Source of all values: a machine-learned model estimating the named method's output, not calculations or measurements. Some random noise has been added.

At the ML-predicted HSE06 level, the binding energy (energy released on pairing) for neutral defects for the W_Si-Li_Ge associate in zinc blende SiGe (an ordered alloy) is 2.97 eV.
According to ML-predicted HSE06, the stepwise interstitial binding energy for an interstitial Na atom attached to a vacancy with three Al on neighbouring lattice sites in diamond cubic elemental silicon (remark: all defects neutral) equals 2.1 eV.
Note that the ML-predicted HSE06 binding energy Eb (neutral defects, positive = bound) for the (Be_{Si}–Br_{Si}) defect complex in zinc blende Si0.5Ge0.5 (ordered mixed crystal) is 1.82 eV.
For the interstitial binding energy (relative to the existing neutral cluster and a distant neutral interstitial, positive if bound) of the Cu interstitial attached to a vacancy whose nearest neighbours include two Zn in diamond cubic silicon, ML-predicted HSE06 yields about 2.5 eV.
Turning to a single F interstitial held at a vacancy decorated with three Te on adjacent substitutional sites in silicon, the ML-predicted HSE06 capture energy (drop in energy on adding one neutral interstitial to the neutral cluster) amounts to about 2.9 eV.
Applied to the Br–Au complex (Br_Si–Au_Si) in silicon, ML-predicted HSE06 gives the binding energy of the complex (neutral pair from neutral constituents, positive if bound) as about 2.2 eV.
The entry for Hf on a lattice site neighboring an interstitial Na atom in Ge records the ML-predicted HSE06 E_b for neutral pair from neutral constituents (> 0 is attractive) as 0.84 eV.
For Nb at an interstitial site held at the Se2V complex in diamond-cubic Ge (Fd-3m), we find the ML-predicted HSE06 sequential binding energy (energy with which the preformed neutral cluster holds one further neutral interstitial) to be 2.65 eV.
If ML-predicted HSE06 is used for Ti on Si's site next to Zr on Si's site in diamond cubic Si (Fd-3m), the resulting association energy for neutral pair from neutral constituents (positive means attraction) is 2.3 eV.
Density functional theory with ML-predicted HSE06 puts the association energy (neutral pair from neutral constituents, > 0 is attractive) for interstitial Fe next to interstitial Ti in diamond-cubic Ge (Fd-3m) at about 2.0 eV.
